# Estimates from a network trained on simulations

NdFeO3 (neodymium ferrite) [R3c, no. 161] / ML-HSE06, on the structure from r2SCAN+U / high-frequency relative permittivity 5.2
Na2UF6 [Immm, no. 71] / ML-hybrid DFT (HSE06) / high-frequency relative permittivity 2.2
Cs2U3HfO12 [R-3m, no. 166] / ML-DFT (r2SCAN) / high-frequency relative permittivity 4.1
K4Ca2Se3S4 [P2, no. 3] / ML-DFT (r2SCAN) / r2SCAN electronic dielectric constant 4.5
ordered Mg0.5Zn0.5As2 [F222, no. 22] / ML-DFT (r2SCAN) / r2SCAN electronic dielectric constant 11
Rb4Na8Ti3Te3Se9 [P2/c, no. 13] / ML-r2SCAN and r2SCAN+rVV10 / high-frequency relative permittivity 4.3
LiSbTe2 [R-3m, no. 166] / ML-hybrid DFT (HSE06) / high-frequency relative permittivity 17
CsCuInF6 [Pnma, no. 62] / ML-hybrid DFT (HSE06) / high-frequency relative permittivity 2.2
InPO3 [P21, no. 4] / ML-DFT (r2SCAN) / r2SCAN electronic dielectric constant 3.7
K2LiNpS4 [P2/m, no. 10] / ML-hybrid DFT (HSE06) / high-frequency relative permittivity 4.9
ErYSeO6 [R-3m, no. 166] / ML-hybrid DFT (HSE06) / high-frequency relative permittivity 3.8
AuGaI4 [I-4] / ML-DFT (r2SCAN) / r2SCAN electronic dielectric constant 4.9
YCuSc4Se8 [R3m, no. 160] / ML-hybrid DFT (HSE06) / high-frequency relative permittivity 7.0
Ca3MoO6 [P21/c, no. 14] / ML-DFT (r2SCAN) / high-frequency relative permittivity 4.4
Cs6LiLaMg3Cl16 [I41/amd, no. 141] / ML-hybrid DFT (HSE06) / high-frequency relative permittivity 2.7
GaAl2P3 [Cc, no. 9] / ML-r2SCANh / high-frequency relative permittivity 7.7
NiMgV2O7 [C2] / ML-r2SCAN+U and HSE06 / high-frequency relative permittivity 4.0
Ca2MgFe(CO3)4 [P-1, no. 2] / ML-hybrid DFT (HSE06) / high-frequency relative permittivity 2.7
ScAl2Ge2SbTe8 [P312, no. 149] / ML-hybrid DFT (HSE06) / high-frequency relative permittivity 11
BaNiZr2O6 [C2/c] / ML-HSE06, on the structure from r2SCAN+U / high-frequency relative permittivity 3.7
IO(PO4) [P4/n, no. 85] / ML-DFT (r2SCAN) / r2SCAN electronic dielectric constant 4.1
Y2AlMoO6 [P21/c, no. 14] / ML-r2SCAN+U and PBEsol+U / high-frequency relative permittivity 4.7
Sr2Y2O5 [P-3m1, no. 164] / ML-HSE06, on the structure from r2SCAN+U / high-frequency relative permittivity 3.5
ordered Sn0.8Ge0.2Se [I4, no. 79] / ML-r2SCAN and r2SCAN+rVV10 / high-frequency relative permittivity 31
ScThF7 [P21, no. 4] / ML-DFT (r2SCAN) / high-frequency relative permittivity 2.4
KNaO [Cmce, no. 64] / ML-hybrid DFT (HSE06) / high-frequency relative permittivity 2.8
Cs2Ce3Tl4Ag3I18 [P63, no. 173] / ML-hybrid DFT (HSE06) / high-frequency relative permittivity 4.2
Rb2Zr3OF12 [R-3m, no. 166] / ML-DFT (r2SCAN) / high-frequency relative permittivity 2.5
LiTaMoO6 [R3, no. 146] / ML-DFT (r2SCAN) / r2SCAN electronic dielectric constant 5.1
Na9Cu7O8 [Amm2, no. 38] / ML-r2SCAN+U and HSE06 / high-frequency relative permittivity 3.4
BaAgBiSe3 [P-3m1] / ML-r2SCAN and r2SCAN+rVV10 / high-frequency relative permittivity 10
NiFeO(AsO4) [Pnma, no. 62] / ML-hybrid DFT (HSE06) / high-frequency relative permittivity 4.0